{"formula": "Rb2Ag4S3", "sg": "C2/m", "case": "interstitial H, in the growth that favours it most", "xc": "ML-r2SCAN with HSE06 band edges", "remark": "further charges may be stable", "formation energy with the Fermi level at midgap [eV]": 1.16}
{"formula": "cubic In₇GeIrO₈", "sg": "F4̄3m, No. 216", "case": "N on the O site, at the allowed chemical potentials that minimize its formation energy", "xc": "ML-r2SCAN with HSE06 band edges", "remark": "further charges may be stable", "formation energy with the Fermi level at midgap [eV]": 1.88}
{"formula": "rhombohedral NaNdO₂", "sg": "R3̄m, No. 166", "case": "Au on the Nd site", "xc": "an ML model of the study of a defect (r2SCAN, against HSE06's band edges)", "remark": "further charges may be stable", "energy of formation of the defect with the Fermi energy at the gap centre, in the growth limit that favours it [eV]": 1.83}
{"formula": "cubic MgN₂", "sg": "Pa3̄, No. 205", "case": "missing N atom, at the allowed chemical potentials that minimize its formation energy", "xc": "ML-r2SCAN with HSE06 band edges", "remark": "further charges may be stable", "formation energy with the Fermi level at midgap [eV]": 1.63}
{"formula": "orthorhombic BeGeP₂", "sg": "Pna2₁, No. 33", "case": "H interstitial defect", "xc": "an ML model of the study of a defect (r2SCAN, against HSE06's band edges)", "remark": "further charges may be stable", "energy of formation of the defect with the Fermi energy at the gap centre, in the growth limit that favours it [eV]": 1.99}
{"formula": "monoclinic Ge₂SiP₃", "sg": "C2/m, No. 12", "case": "missing P atom, at the allowed chemical potentials that minimize its formation energy", "xc": "ML-r2SCAN+rVV10 with HSE06 band edges", "remark": "further charges may be stable", "formation energy with the Fermi level at midgap [eV]": 2.04}
{"formula": "tetragonal CsNaLiSb", "sg": "I4/mcm, No. 140", "case": "W on the Sb site, at the allowed chemical potentials that minimize its formation energy", "xc": "ML-r2SCAN+rVV10 with HSE06 band edges", "remark": "further charges may be stable", "formation energy with the Fermi level at midgap [eV]": 3.41}
{"formula": "cubic GeC (germanium carbide)", "sg": "F4̄3m, No. 216", "case": "antisite C on the Ge sublattice, at the allowed chemical potentials that minimize its formation energy", "xc": "ML-r2SCAN with HSE06 band edges", "remark": "further charges may be stable", "formation energy with the Fermi level at midgap [eV]": 3.26}
{"formula": "KLi4NbS5", "sg": "P-1", "case": "Ti on Nb's site, in the growth that favours it most", "xc": "ML-r2SCAN with HSE06 band edges", "remark": "further charges may be stable", "formation energy with the Fermi level at midgap [eV]": 0.12}
{"formula": "tetragonal In₂GeTe", "sg": "I4̄2d, No. 122", "case": "Mg on the In site", "xc": "an ML model of the study of a defect (r2SCAN, against HSE06's band edges)", "remark": "further charges may be stable", "energy of formation of the defect with the Fermi energy at the gap centre, in the growth limit that favours it [eV]": 1.27}
{"formula": "MgIn2SiP4", "sg": "I-42m", "case": "Si on In's site, in the growth that favours it most", "xc": "ML-r2SCAN with HSE06 band edges", "remark": "further charges may be stable", "formation energy with the Fermi level at midgap [eV]": 0.32}
{"formula": "Cu3TaO4", "sg": "I-4", "case": "interstitial Th, in the growth that favours it most", "xc": "ML-r2SCAN with HSE06 band edges", "remark": "further charges may be stable", "formation energy with the Fermi level at midgap [eV]": 5.43}
{"formula": "tetragonal ordered In₀.₅Ga₀.₅Sb", "sg": "P4̄m2, No. 115", "case": "C on the Sb site", "xc": "an ML model of the study of a defect (r2SCAN+rVV10, against HSE06's band edges)", "remark": "further charges may be stable", "energy of formation of the defect with the Fermi energy at the gap centre, in the growth limit that favours it [eV]": 2.53}
{"formula": "rhombohedral La₂MgHfO₆", "sg": "R3̄, No. 148", "case": "missing La atom, at the allowed chemical potentials that minimize its formation energy", "xc": "ML-r2SCAN with HSE06 band edges", "remark": "further charges may be stable", "formation energy with the Fermi level at midgap [eV]": -0.54}
{"formula": "monoclinic ordered GeTe₀.₅Se₀.₅", "sg": "Pm, No. 6", "case": "As on the Se site, at the allowed chemical potentials that minimize its formation energy", "xc": "ML-r2SCAN+rVV10 with HSE06 band edges", "remark": "further charges may be stable", "formation energy with the Fermi level at midgap [eV]": 0.04}
{"formula": "Y3O4Br", "sg": "Cmcm", "case": "F on O's site, in the growth that favours it most", "xc": "ML-r2SCAN with HSE06 band edges", "remark": "further charges may be stable", "formation energy with the Fermi level at midgap [eV]": -1.44}
{"formula": "monoclinic CdP₄ (cadmium tetraphosphide)", "sg": "P2₁/c, No. 14", "case": "C on the P site, at the allowed chemical potentials that minimize its formation energy", "xc": "ML-r2SCAN with HSE06 band edges", "remark": "further charges may be stable", "formation energy with the Fermi level at midgap [eV]": 1.52}
{"formula": "Ba2Sn", "sg": "Pnma", "case": "Al on Sn's site, in the growth that favours it most", "xc": "ML-r2SCAN with HSE06 band edges", "remark": "further charges may be stable", "formation energy with the Fermi level at midgap [eV]": 0.49}
{"formula": "monoclinic SiO₂ (silica)", "sg": "Cc, No. 9", "case": "N on the O site, at the allowed chemical potentials that minimize its formation energy", "xc": "ML-r2SCAN with HSE06 band edges", "remark": "further charges may be stable", "formation energy with the Fermi level at midgap [eV]": 2.60}
{"formula": "orthorhombic Ba₂YGaTe₅", "sg": "Cmc2₁, No. 36", "case": "Os on the Ga site, at the allowed chemical potentials that minimize its formation energy", "xc": "ML-r2SCAN+rVV10 with HSE06 band edges", "remark": "further charges may be stable", "formation energy with the Fermi level at midgap [eV]": 1.61}
{"formula": "tetragonal Er₃Si₃O₁₀F", "sg": "I4̄, No. 82", "case": "F interstitial, at the allowed chemical potentials that minimize its formation energy", "xc": "ML-r2SCAN with HSE06 band edges", "remark": "further charges may be stable", "formation energy with the Fermi level at midgap [eV]": 0.70}
{"formula": "trigonal SrScIO₆", "sg": "P3̄1c, No. 163", "case": "O interstitial, at the allowed chemical potentials that minimize its formation energy", "xc": "ML-r2SCAN with HSE06 band edges", "remark": "further charges may be stable", "formation energy with the Fermi level at midgap [eV]": 2.70}
{"formula": "orthorhombic Ge₄Se₉", "sg": "Pca2₁, No. 29", "case": "Cl interstitial defect", "xc": "an ML model of the study of a defect (r2SCAN, against HSE06's band edges, with one trapped carrier's self-interaction removed)", "remark": "further charges may be stable", "energy of formation of the defect with the Fermi energy at the gap centre, in the growth limit that favours it [eV]": 1.33}
{"formula": "trigonal PtS₂ (platinum disulfide)", "sg": "P3̄m1, No. 164", "case": "P on the S site, at the allowed chemical potentials that minimize its formation energy", "xc": "ML-r2SCAN+rVV10 with HSE06 band edges", "remark": "further charges may be stable", "formation energy with the Fermi level at midgap [eV]": 1.19}
{"formula": "rhombohedral CaZn(NO₃)₂", "sg": "R3̄, No. 148", "case": "missing Ca atom, at the allowed chemical potentials that minimize its formation energy", "xc": "ML-r2SCAN with HSE06 band edges", "remark": "further charges may be stable", "formation energy with the Fermi level at midgap [eV]": 0.98}
{"formula": "orthorhombic SrCe₂S₄", "sg": "Pnma, No. 62", "case": "Sr interstitial, at the allowed chemical potentials that minimize its formation energy", "xc": "ML-r2SCAN+rVV10 with HSE06 band edges", "remark": "further charges may be stable", "formation energy with the Fermi level at midgap [eV]": 2.40}
{"formula": "orthorhombic ordered Mg₃BeSe₀.₅S₃.₅", "sg": "Cmmm, No. 65", "case": "Li on the Mg site", "xc": "an ML model of the study of a defect (r2SCAN, against HSE06's band edges, with one trapped carrier's self-interaction removed)", "remark": "further charges may be stable", "energy of formation of the defect with the Fermi energy at the gap centre, in the growth limit that favours it [eV]": -0.44}
{"formula": "hexagonal TiSnCO₅", "sg": "P6̄, No. 174", "case": "missing Sn atom, at the allowed chemical potentials that minimize its formation energy", "xc": "ML-r2SCAN+rVV10 with HSE06 band edges", "remark": "further charges may be stable", "formation energy with the Fermi level at midgap [eV]": 1.22}
{"formula": "trigonal ordered Mg₀.₅Cd₀.₅Se", "sg": "P3m1, No. 156", "case": "Tm on the Cd site, at the allowed chemical potentials that minimize its formation energy", "xc": "ML-r2SCAN+rVV10 with HSE06 band edges", "remark": "further charges may be stable", "formation energy with the Fermi level at midgap [eV]": 0.43}
{"formula": "cubic CeO₂ (ceria)", "sg": "Fm3̄m, No. 225", "case": "H interstitial defect, at the allowed chemical potentials that minimize its formation energy", "xc": "ML-r2SCAN with HSE06 band edges", "remark": "further charges may be stable", "formation energy with the Fermi level at midgap [eV]": 0.56}
{"formula": "cubic MgSc₂Se₄ (magnesium scandium selenide)", "sg": "Fd3̄m, No. 227", "case": "Cl interstitial defect, at the allowed chemical potentials that minimize its formation energy", "xc": "ML-r2SCAN with HSE06 band edges", "remark": "further charges may be stable", "formation energy with the Fermi level at midgap [eV]": 2.13}
{"formula": "Mg3Sb2", "sg": "P-3m1", "case": "O on Sb's site, in the growth that favours it most", "xc": "ML-r2SCAN+rVV10 with HSE06 band edges", "remark": "further charges may be stable", "formation energy with the Fermi level at midgap [eV]": 1.66}